A fitted model's guesses for materials that may not exist

[ML-r²SCAN] CaV₂O₆ (calcium metavanadate) (space group Pm3̄): electron effective mass = 2.9 electron masses